{"formula": "SeCaAs2", "sg": "P-6m2", "xc": "ML-r2SCAN+rVV10", "phonon free energy at 600 K [meV per atom]": -180}
{"formula": "triclinic K2Cu2As2Se5", "sg": "P-1", "xc": "ML-r2SCAN+rVV10 shifted to the HSE06 gap", "α_dir(589 nm) [per μm]": 4.3}